ML-DFT-HSE06 predicts that tetragonal Na$_2$Ag$_4$CaF$_4$Cl$_4$ (I4/mmm) has a predicted electronic band gap of 2.84 eV.
ML-DFT-HSE06 predicts that rhombohedral Tm$_6$TeO$_{12}$ (R-3) (remark: 4f levels left out) has a predicted electronic band gap of 4.77 eV.
ML-DFT-HSE06 gives Ag3HgBi3F21 (P21/c) a predicted electronic band gap of 1.60 eV.
ML-DFT-HSE06 gives monoclinic Na$_8$Fe$_2$O$_7$ (P2$_1$/c) a predicted electronic band gap of 3.48 eV.
ML-DFT-HSE06 predicts that BaSr2Ge3O9 (R3) has a predicted electronic band gap of 5.17 eV.
ML-DFT-HSE06 gives orthorhombic BaLa$_2$S$_4$ (Pnma) a predicted electronic band gap of 2.73 eV.
ML-DFT-HSE06 gives monoclinic Cs$_2$Cu$_2$BSbF$_{12}$ (P2$_1$/c) a predicted electronic band gap of 3.08 eV.
ML-DD-RSH-CAM with spin-orbit coupling predicts that cubic Cd$_4$OSe$_3$ (P-43m) has a predicted electronic band gap of 1.24 eV.